Values estimated by a neural network for possibly hypothetical materials:

compound & theory & remark & electron barrier [eV] \\
\hline
film of CuAl (11$\bar{2}$) on ZnIn$_2$Te$_4$ (100) & ML-r2SCAN+rVV10 with HSE06 band edges & this method failed a lab check & 0.81 \\
film of ZrTe$_2$ (0001) on rhombohedral InSe (0001), lattice match 2 & ML-r2SCAN+rVV10 with HSE06 band edges & this method failed a lab check & 0.44 \\
film of ZrRh$_3$ (110) on Ag$_2$SiS$_3$ (001) & ML-r2SCAN+rVV10 with HSE06 band edges & this method failed a lab check & 1.03 \\
film of Al (100) on BaSe$_3$ (001) & ML-r2SCAN+rVV10 with HSE06 band edges & this method failed a lab check & 0.61 \\
film of hexagonal Co (0001) on TlBiTe$_2$ (0001) & ML-r2SCAN+rVV10 with HSE06 band edges & this method failed a lab check & -0.57 \\
film of ZrTe (11$\bar{2}$0) on Bi$_2$Sn$_2$O$_7$ (110) & ML-r2SCAN+rVV10 with HSE06 band edges & this method failed a lab check & 0.51 \\
film of W$_2$C (010) on Cu$_2$SiSe$_3$ (010) & ML-r2SCAN+rVV10 with HSE06 band edges & this method failed a lab check & 0.64 \\
P42/mnm RuO2(100) on Ibam Ba2ZnBi2(010) & ML-r2SCAN+rVV10 with HSE06 band edges & this method failed a lab check & 0.39 \\
film of Nb (110) on Li$_2$S (110) & ML-r2SCAN+rVV10 with HSE06 band edges & this method failed a lab check & 0.77 \\
film of hexagonal C (0001) on SiC (110) [F$\bar{4}$3m] & ML-r2SCAN+rVV10 with HSE06 band edges & this method failed a lab check & 0.55 \\
film of Y$_5$Si$_3$ (10$\bar{1}$0) on NaI (100) & ML-r2SCAN+rVV10 with HSE06 band edges & this method failed a lab check & 0.64 \\
film of Ir$_3$Si$_4$ (100) on Te (10$\bar{1}$0) & ML-r2SCAN+rVV10 with HSE06 band edges & this method failed a lab check & 0.34 \\
film of Pt (100) on BaTe (100) & ML-r2SCAN+rVV10 with HSE06 band edges & this method failed a lab check & 0.62 \\
film of TbAs (100) on cubic GeTe (100) & ML-r2SCAN+rVV10 with HSE06 band edges & this method failed a lab check; 4f levels left out & 0.43 \\
film of Ti$_3$Al (10$\bar{1}$0) on BaF$_2$ (111) & ML-r2SCAN+rVV10 with HSE06 band edges & this method failed a lab check & 1.71 \\
C2/m TaAs2(100) on F-43m AlSb(110) & ML-r2SCAN+rVV10 with HSE06 band edges & this method failed a lab check & 0.89 \\